Estimated by a model fitted to DFT

ZnS in F-43m, Hf migration by the interstitial mechanism, zinc-blende, charge +4
functional: ML-predicted r2SCAN
migration energy: 1.79 eV

rutile TiO2, complex of hafnium in place of one titanium atom and a Hf_Ti substitution
functional: ML-estimated HSE06
binding energy of the pair in charge state 0: -0.07 eV

β-Si3N4, substitutional yttrium on the silicon sublattice beside gallium in place of one silicon atom
functional: estimated HSE06
binding energy (positive if they attract) (Fermi level at the valence band's top): 0.5 eV

rhombohedral LaAlO3, C on Al's site next to Cu on La's site
functional: estimated HSE06
binding energy in the neutral charge state: 4.88 eV

4H-SiC, nearest-neighbour configuration of one Cl atom in an interstitial position and B occupying one C site
functional: surrogate HSE06
binding energy (positive if they attract) (B_C(0) + Cl_i(+1) → B_C–Cl_i(+1)): 1.51 eV

crystalline InGaZnO4, with Ga and Zn ordered in rows, vacant Ga site beside K at an In site
functional: ML-estimated HSE06
remark: shallow levels aren't counted
ε(0/-1) measured down from the conduction band edge: 1.73 eV

HfO2 in Pca21, single Si atom replacing Hf next to an extra Mn atom between lattice sites
functional: estimated HSE06
remark: shallow levels aren't counted
ε(+3/+2) − E_V: 2.35 eV

periclase (MgO), zirconium replacing a magnesium atom next to interstitial chromium
functional: ML-predicted HSE06
remark: shallow levels aren't counted
ε(+5/+4) referenced to the valence band edge: 1.14 eV